Rough figures, taken from calculations and perturbed at random.

For Cu Σ11(113) GB + S_Cu (loose site, 2× cell), the average segregation energy per defect at the approximate r²SCAN (Ansatz, on a learned potential's structure, mesh ang: 32) level of theory is 0.00 eV.
The predicted E_seg (relative to bulk GaAs) for Mg_Al or Mg_Ga at the Al0.5Ga0.5As/GaAs(001) interface (1.56×10¹⁴ cm⁻²), using approximate r2SCAN, is 0.1 eV.
For a system consisting of Ca on Ga's site next to interstitial H in wurtzite GaN (P63mc), the approximate HSE06 association energy for E_F at midgap (positive = bound) is 1.17 eV.
When a pair made of a hydrogen interstitial and a nitrogen dopant on an oxygen site in beta-Ga2O3 is treated with approximate HSE06, the association energy for neutral pair from neutral constituents (positive = bound) is about 3.09 eV.
This section concerns indium diffusing interstitially in wurtzite GaN (P6_3mc, 3+ charge state) (remark: In r2SCAN a form with the displaced host atom further from the guest, or the host further rearranged, lies up to 0.3 eV below the lowest compact form), whose three-dimensional diffusion barrier (upper limit) in approximate r2SCAN is 1.2 eV.
